- ZrB₁₂ contact on GaN(0001̄): ML-DFT-r2SCAN γ_int 0.7 J m⁻²
- CaAu₅ contact on AlSb(110): ML-DFT-r2SCAN γ_int 0.0 J m⁻²